{"compound": "CaTa3O6", "space_group": "Immm", "method": "ML-PBEsol+U", "remark": "without LO-TO splitting", "ω_max(Γ) [cm⁻¹]": 706}
{"compound": "Sr2OS", "space_group": "Cmc21", "method": "ML-DFT (r2SCAN)", "remark": "without LO-TO splitting", "ω_max(Γ) [cm⁻¹]": 411}